# Estimates from a network trained on simulations (not simulated directly)

## Y3Mg2W3 [P63/mcm]
ML-DFT (r2SCAN) results
wavelength of the dip in reflectivity: 517 nm

## ScRu5Co4 [P4/mmm]
ML-DFT (r2SCAN) results
wavelength of the dip in reflectivity: 481 nm

## PdInCr$_{3}$Zn$_{6}$Al [No. 12]
ML-DFT (r2SCAN) results
wavelength of the dip in reflectivity: 510 nm

## AlAg$_{2}$Y [No. 194]
ML-DFT (r2SCAN) results
wavelength of the dip in reflectivity: 612 nm

## RuZr$_{3}$ [No. 123]
ML-DFT (r2SCAN) results
wavelength of the dip in reflectivity: 455 nm

## Ba$_{2}$YSc$_{12}$Si$_{6}$Ni$_{5}$ [No. 26]
ML-DFT (r2SCAN) results
wavelength of the dip in reflectivity: 495 nm

## Sc$_{4}$Zn$_{2}$Ge$_{2}$BPt$_{6}$ [No. 25]
ML-DFT (r2SCAN) results
wavelength of the dip in reflectivity: 531 nm

## Ga$_{12}$ZnAl$_{4}$La$_{20}$Ca$_{3}$ [No. 123]
ML-DFT (r2SCAN) results
wavelength of the dip in reflectivity: 643 nm

## CrY$_{6}$S$_{8}$ [No. 225]
ML-DFT (r2SCAN) results
wavelength of the dip in reflectivity: 471 nm

## ZnCo$_{2}$Ru$_{2}$ [No. 127]
ML-DFT (r2SCAN) results
wavelength of the dip in reflectivity: 500 nm

## Ni2ZnGe3 [R3m]
ML-DFT (r2SCAN) results
wavelength of the dip in reflectivity: 543 nm

## Ru$_{5}$VSc$_{4}$ [No. 123]
ML-DFT (r2SCAN) results
wavelength of the dip in reflectivity: 434 nm

## Rh$_{4}$RuNi$_{5}$ [No. 12]
ML-DFT (r2SCAN) results
wavelength of the dip in reflectivity: 468 nm

## CaBe4B6Ir3W3 [P6/mmm]
ML-DFT (r2SCAN) results
wavelength of the dip in reflectivity: 561 nm

## Ga$_{2}$Ru$_{3}$Ir$_{2}$Mg [No. 156]
ML-DFT (r2SCAN) results
wavelength of the dip in reflectivity: 572 nm

## Ga$_{4}$ScRh$_{3}$Y$_{2}$ [No. 115]
ML-DFT (r2SCAN) results
wavelength of the dip in reflectivity: 561 nm

## Pd$_{16}$Zr$_{6}$Si$_{7}$ [No. 225]
ML-DFT (r2SCAN) results
wavelength of the dip in reflectivity: 524 nm

## Fe$_{12}$Ti$_{8}$CaBa$_{3}$ [No. 191]
ML-DFT (r2SCAN) results
wavelength of the dip in reflectivity: 499 nm

## ZnCu$_{5}$Mg$_{2}$ [No. 55]
ML-DFT (r2SCAN) results
wavelength of the dip in reflectivity: 498 nm

## Ba$_{2}$PtSbGa$_{6}$ [No. 8]
ML-DFT (r2SCAN) results
wavelength of the dip in reflectivity: 516 nm

## NiZr$_{4}$P$_{12}$ [No. 229]
ML-DFT (r2SCAN) results
wavelength of the dip in reflectivity: 470 nm

## Ni$_{8}$GeS$_{8}$ [No. 225]
ML-DFT (r2SCAN) results
wavelength of the dip in reflectivity: 569 nm

## AgIrRuSc [No. 216]
ML-DFT (r2SCAN) results
wavelength of the dip in reflectivity: 460 nm

## Zr30Si8Sb4P3 [P-62m]
ML-DFT (r2SCAN) results
wavelength of the dip in reflectivity: 439 nm